Values estimated by a neural network for possibly hypothetical materials (not first-principles results).

| crystal | space group | system | theory | remark | result |
|---|---|---|---|---|---|
| amorphous Si11S65Se24 | - | - | ML-r2SCAN+rVV10 | a learned potential made the glass | modulus of elasticity 10.6 GPa |
| ScGe3 (scandium germanide) | R-3m | - | ML-r2SCAN | - | predicted band gap 0.00 eV |
| NbSi26B39P | R-3m | - | ML-r2SCAN | - | rigidity modulus 157 GPa |
| amorphous Si–Y–Al–O (16.5 at.% Si, 10.6 at.% Y, 9.5 at.% Al and 63.3 at.% O) | - | - | ML-r2SCAN | a learned potential made the glass | E_form -3.24 eV atom⁻¹ |
| AlFeAgSe3 | Cmme | - | ML-r2SCAN | - | total (electronic + ionic) dielectric constant 9.4 |
| amorphous Al69Mg31 oxynitride with 20% N | - | - | ML-r2SCAN+rVV10 | a learned potential made the glass | E_form -2.73 eV atom⁻¹ |
| intermetallic Ti3Fe4Rh6Au4 | Fm-3m | - | ML-r2SCAN | - | predicted band gap 0.00 eV |
| CoAlS3 | Pnma | - | ML-r2SCAN, quasi-harmonic to first order | - | mean linear thermal expansion coefficient at room temperature from r2SCAN 7.8 10⁻⁶/K |
| amorphous La–Zr–O–N (22.2 at.% La, 19.7 at.% Zr, 29.1 at.% O and 29.1 at.% N) | - | - | ML-r2SCAN with HSE06's shift | a learned potential made the glass; this method failed a lab check | predicted Tauc optical gap 2.94 eV |
| CsInI2 | R-3m | (0001) surface | an ML model of the study of adsorption in HSE06+D4 (starting from r2SCAN's structures) | - | ΔE_ads of H (HSE06-D4) 1.41 eV |
| intermetallic Ti2RhAu | Cmcm | - | ML-r2SCAN | - | Drude plasma energy ħΩ_p 2.77 eV |
| Cs10U3Pa2Pb10Se30 | P21 | - | ML-r2SCAN+rVV10 | - | predicted band gap 0.58 eV |
| intermetallic Y3AgAl3 | C2/m | - | ML-PBEsol | - | rigidity modulus 38.5 GPa |
| C6H10N4O6 | C2/c | - | ML-r2SCAN+rVV10 | - | bulk modulus 21.6 GPa |
| Ru2CoZn5YLa3 | Imm2 | - | ML-r2SCAN | - | bulk modulus 76 GPa |
| Si5Sn3Bi | Cm | - | ML-r2SCAN+rVV10 | - | rigidity modulus 27.7 GPa |
| HgB2S3O13 | Pnma | T = 300 K | ML-r2SCAN | - | lattice contribution to thermal conductivity in the isotopically pure limit 1.10 W m⁻¹ K⁻¹ |
| monoclinic MgWO4(110)/cubic Cu3TaSe4(110) interface | - | - | ML-r2SCAN+rVV10 with HSE06 band edges | - | valence band lineup (MgWO4 measured from Cu3TaSe4) -3.52 eV |
| tetragonal InGaSb2(112) [zincblende (110)]/orthorhombic Bi2TeO6(110) interface | - | - | ML-r2SCAN+rVV10 with HSE06 band edges | - | valence band lineup (InGaSb2 measured from Bi2TeO6) 2.74 eV |
| (110) InBP2 surface | I-42d | - | ML-r2SCAN+rVV10 | - | ionisation energy 5.47 eV |
| Ni2PtB (nickel platinum boride) | Cmcm | - | ML-r2SCAN | - | bulk resistivity at room temperature 12.0 uOhm cm |
| C6H7ClN4O2 | C2/c | - | ML-r2SCAN+rVV10 | - | me* 6.1 m_0 |
| amorphous Si67Sc33 oxynitride with 12% N | - | - | ML-r2SCAN | a learned potential made the glass | predicted Eg including tail states 3.56 eV |
| (10-2) TaSbO5 surface | C2/c | - | ML-r2SCAN | - | surface formation energy 1.09 J m-2 |
| U(B2O4)2·2H2O | C2/c | - | ML-r2SCAN+rVV10 | - | hole effective mass mh* 21.6 m_0 |
| Y8Te3Se3S | R-3m | - | ML-r2SCAN+rVV10 | - | Drude plasma energy ħΩ_p 2.27 eV |
| Ge-doped Pd at 600 K | - | - | ML-r2SCAN | - | ΔG_seg at grain boundaries -0.60 eV |
| intermetallic CaMg6Al10Pt | P-42m | - | ML-r2SCAN | - | bulk resistivity at room temperature 18.1 uOhm cm |
| In0.8125Ga0.1875As0.5P0.5/In0.9375Al0.0625As0.4375P0.5625 on Al0.875Ga0.125Sb(001) | - | - | ML-HSE06 + SOC | this method failed a lab check | valence band lineup (In0.8125Ga0.1875As0.5P0.5 measured from In0.9375Al0.0625As0.4375P0.5625) 0.09 eV |
| amorphous Si–P–Zr–O (22 at.% Si, 5.8 at.% P, 4.5 at.% Zr and 67.6 at.% O) | - | - | ML-r2SCAN | a learned potential made the glass | static relative permittivity 5.02 |
| InRbGeCl6 | P2_1/c | - | ML-r2SCAN | - | E_f -1.45 eV atom⁻¹ |
| Nb3Fe2SbPt3O15 | I-4m2 | - | ML-r2SCAN+U | - | E_f -1.89 eV atom⁻¹ |